Estimated by a model fitted to DFT

Calculations on the As_Al-Ge_Al pair in α-Al2O3 with estimated HSE06 (remark: shallow levels aren't counted) yield a -1/-3 charge-state transition energy above the VBM of 6.32 eV. With ML-predicted HSE06, we obtain for interstitial Cu and one W atom in place of a host Hf atom on neighbouring sites in monoclinic HfO2 (remark: shallow levels aren't counted) a transition level above valence band (-2/-3) of 5.36 eV. Calculations on a complex of one As atom in place of a host Ti atom and substitutional N on the O site at nearest-neighbour separation in rutile TiO2 with estimated HSE06 (remark: shallow levels aren't counted) yield a 0/-2 ionization level above the VBM of 2.95 eV. With estimated HSE06, we obtain for a complex of Ga at a Si site and Y in place of one Si atom in α-quartz SiO2 (remark: shallow levels aren't counted) an energy of the +1/0 transition above the valence band top of 1.09 eV. With estimated HSE06, we obtain for a complex of Nb occupying one Si site and the As_Si substitutional defect at nearest-neighbour separation in HfSiO4 [I41/amd] (remark: shallow levels aren't counted) a transition level above valence band (0/-1) of 4.94 eV. Calculations on the Cr_i-Ni_i pair in silicon with estimated HSE06 (remark: shallow levels aren't counted) yield a +1/0 ionization level above the VBM of 1.06 eV. With ML-estimated HSE06, we obtain for N on S's site next to O on S's site in cubic ZnS (remark: shallow levels aren't counted) a ε(+1/0) − E_V of 0.17 eV. With ML-HSE06, we obtain for an extra Fe atom between lattice sites immediately neighbouring a single Mg atom replacing Ga in monoclinic Ga2O3 (remark: shallow levels aren't counted) a transition level for +2/+1 relative to the VBM of 0.25 eV. Calculations on a complex of an empty Ga lattice site and Nb at a site normally held by Ga at nearest-neighbour separation in CuAu-I ordered InGaAs2 [P-4m2] (an ordered alloy) with ML-estimated HSE06 (remark: shallow levels aren't counted) yield a 0/-1 thermodynamic level (from VBM) of 0.4 eV. With estimated HSE06, we obtain for the Al_Si-Sr_Zr complex in zircon, ZrSiO4 (remark: shallow levels aren't counted) a transition level above valence band (-2/-3) of 1.67 eV. With ML-predicted HSE06, we obtain for the Be-on-C substitution and a single Sc atom replacing C on neighbouring sites in cubic diamond (C) (remark: shallow levels aren't counted) a transition level above valence band (-1/-2) of 4.97 eV. Calculations on an yttrium atom occupying a silicon site beside boron on the silicon site in beta-Si3N4 with ML-predicted HSE06 (remark: shallow levels aren't counted) yield a transition level above valence band (+1/0) of 0.16 eV. Calculations on the Sn monovacancy and Cl substituting for O side by side in rutile SnO2 with ML-estimated HSE06 (remark: shallow levels aren't counted) yield a ε(-1/-2) above the valence band maximum of 2.2 eV. Calculations on the C_Be-V_Be pair in wurtzite BeO with estimated HSE06 (remark: shallow levels aren't counted) yield a ε(-2/-4) above the valence band maximum of 8.36 eV. With estimated HSE06, we obtain for W at a site normally held by Zr adjacent to a single Mn atom replacing Zr in m-ZrO2 (remark: shallow levels aren't counted) a ε(-2/-3) referenced to the valence band edge of 5.01 eV. With ML-HSE06, we obtain for the nearest-neighbour pair of a single N atom replacing O and one Mn atom in place of a host Al atom in rhombohedral LaAlO3 (remark: shallow levels aren't counted) a transition level above valence band (-1/-2) of 3.3 eV.